All results below come from a machine-learned surrogate that estimates what the named method would give; none is a calculation or measurement. Some random noise has been added.

For reference, the ML-estimated HSE06 binding energy (separated minus paired, all defects neutral) for the first-neighbour pair formed by the Au-on-Be substitution and an interstitial Ag atom in wurtzite BeO is 5.8 eV.
For the Sr (fcc)/Ge(001) interface with one H atom in an interstitial position (remark: an idealized interface), the ML-estimated r2SCAN energy of segregation (dopant at the optimal interface site minus dopant in the semiconductor) is -2.0 eV.
The predicted binding energy (neutral pair relative to its separate neutral parts, positive if bound) for a pair of adjacent defects in SnO2 comprising Cd on the Sn sublattice and substitutional H on the O site, using ML-estimated HSE06, is 2.0 eV.
For the nearest-neighbour pair of the Zr_Si substitutional defect and a substitutional Zr atom in Si, the ML-estimated HSE06 binding energy (energy released when two neutral defects form a neutral pair) is 2.36 eV.
When Pt(111) bonded to CaF2(111) (fluorite structure) with 1.3e15 atoms/cm² of C in between (remark: not checked against measurements) is treated with ML-estimated r2SCAN, the interfacial work of separation (both surfaces relaxed, impurity retained by the one that binds it more strongly) is 0.01 J/m².
Within ML-estimated HSE06, the complex binding energy (sum of the two neutral formation energies minus that of the neutral pair) for Na occupying one Si site paired with Na occupying one Ge site at nearest-neighbour distance in SiGe (F-43m) comes to 2.48 eV.
As for an interstitial Mo atom at the interface of SrSi on Ge(001) (remark: an idealized interface), the segregation energy with ML-estimated r2SCAN comes out at -1.9 eV.
System: one In atom in place of a host Si atom next to a vacancy on the Ge sublattice in SiGe, ordered as zinc blende (the real alloy is random) (remark: all defects neutral); functional: ML-estimated HSE06; binding energy: 1.55 eV.
